# Neural-network predictions for possibly hypothetical materials

La(OH)Br·4H₂O [P1̄] / ML-r2SCAN+rVV10 / bulk modulus: 29 GPa
KSc6CrTe7Se4 [Cmcm] / ML-r2SCAN+rVV10 / bulk modulus: 31 GPa
Ti₂Th₃Co₄CuGe₅ [Pnma] / ML-r²SCAN / bulk modulus: 129 GPa
Ni₃SbTe₂ [Cmcm] / ML-r2SCAN+rVV10 / bulk modulus: 106 GPa
CaCo₂GeP [I4mm] / ML-r²SCAN / bulk modulus: 105 GPa
ScZr₂O₂ [R3̄m] / ML-r²SCAN / bulk modulus: 162 GPa
Sr₁₀Ca₆Ir₃Ru₆W₉ [P6₃mc] / ML-r²SCAN / bulk modulus: 56 GPa
Na₁₂Sc₃Tl₄Ag [I4/mmm] / ML-r²SCAN / bulk modulus: 20 GPa